amorphous Sc0.8Zr0.2O1.6 on 4H-SiC by ML-r²SCAN with hybrid band edges (remark: a learned potential made the glass; this method failed a lab check) => conduction-edge offset (Sc0.8Zr0.2O1.6 relative to 4H-SiC) 0.50 eV
Na3O6Rh2Tl (C2/m, monoclinic), v_Tl defect by ML-r²SCAN with HSE06 band edges (remark: further charges may be stable) => (+/0) CTL above the VBM 0.52 eV